Machine-learning estimates, not calculations

Compound, Functional, Remark, Result
Cmmm Nb5B6(010) on I4/mmm ZrAl3(101), ML-predicted r2SCAN+rVV10, -, work of separation per unit area 4.17 J m-2
PdCoO₂(0001)/HfMo₂(110), ML-predicted r2SCAN+rVV10, -, work of separation per unit area 5.74 J m-2
HfS₃(001)/SiO₂(100) (I4̄2d), ML-predicted r2SCAN+rVV10, -, work of separation per unit area 0.69 J m-2
Y₅Ge₃(0001)/InP(111)A, ML-predicted r2SCAN+rVV10, this method failed a lab check: work of separation, work of separation per unit area 2.31 J m-2
triclinic HfZrO₄(001) [baddeleyite (001)]/SnSb₂Te₄(0001), ML-predicted r2SCAN+rVV10, -, work of separation per unit area 0.4 J m-2
Cu₃Au(111) on MgB₂(101̄1), ML-predicted r2SCAN+rVV10, "this method has passed no lab check, and failed one on pairs that react", interface separation energy 2.68 J m-2
Pd₂Si(0001)/BP(111)B, ML-predicted r2SCAN+rVV10, this method failed a lab check: work of separation, work of separation per unit area 2.58 J m-2
F-43m VFeSb(100) on Fdd2 Sr3P4(110), ML-predicted r2SCAN+rVV10, -, work of separation per unit area 1.81 J m-2
La(111) on La2SiO5(100) (X1 oxyorthosilicate structure), ML-predicted r2SCAN+rVV10, this method failed a lab check: a work of adhesion's change between two substrates, interface separation energy 1.28 J m-2
Ti₃AlC(111)/Co₂AlSi₂(0001), ML-predicted r2SCAN+rVV10, -, work of separation per unit area 3.9 J m-2
Ti₃Al(101̄0)/VN(100), ML-predicted r2SCAN+rVV10, -, work of separation per unit area 3.68 J m-2
Ni₃Sn₄(001)/CuAlTe₂(001), ML-predicted r2SCAN+rVV10, this method failed a lab check: work of separation, work of separation per unit area 1.11 J m-2
Nb₂C(100)/Ru₅Si₃(100), ML-predicted r2SCAN+rVV10, -, work of separation per unit area 4.92 J m-2
HoTl(110)/LiCl(100), ML-predicted r2SCAN+rVV10, this method failed a lab check: work of separation, work of separation per unit area 0.51 J m-2
Rh(111) on tetragonal zirconia-type ZrO₂(001), ML-predicted r2SCAN+rVV10, this method failed a lab check: a work of adhesion's change between two substrates, interface separation energy 1.5 J m-2
YbIn(111)/Nb(100), ML-predicted r2SCAN+rVV10, -, work of separation per unit area 2.86 J m-2